These calculated values have been blurred a little, so none is exact

Calculations on S at a site normally held by O in the first coordination shell of In on the Hf sublattice in m-HfO2 with approximate HSE06 (remark: a level of In_Hf–S_O may be missing) yield a binding energy with pair and constituents neutral of 1.47 eV.

With approximate HSE06, we obtain for O on P's site next to Sn on In's site in zinc-blende InP a Fermi-level-dependent binding energy at mid-gap of -0.34 eV.